Properties predicted by machine learning for materials that may not exist.

ML-r²SCAN+rVV10 run on LaAg2SbSe4 (Imma) finished: rigidity modulus = 20 GPa
ML-r²SCAN+rVV10 with HSE06 band edges run on orthorhombic scandium digermanide (021)/tetragonal MgAs4(100) (remark: this method failed a lab check) finished: ΦBn = 0.8 eV
ML-DFT-r2SCAN run on VNi2 in contact with InGaAs2(110) finished: interface energy per unit area = 0.9 J m-2
ML-DFT-r2SCAN run on crystalline In3AlN4 deposited on a-ZrO2 (remark: a learned potential made the glass) finished: unrelaxed W_sep = 2.2 J m-2
ML-DFT-HSE06 run on Cu2ZnO3 (P-3m1), fluorine dopant on an oxygen site (remark: further charges may be stable) finished: E(1+/0) - E_VBM = 1.7 eV
ML-DFT-r2SCAN run on Ba3Fe2WO9 (P-3m1), at a temperature of 300 K finished: lattice thermal conductivity κ_pure of isotopically pure material = 5 W/m-K
ML-r²SCAN+rVV10 run on lead(111)/calcium titanate (001) interface (remark: this method failed a lab check) finished: work of separation = 0.5 J m-2
ML-DFT-r2SCAN run on CaGaHf (Pnma) finished: Drude plasma frequency = 2.3 eV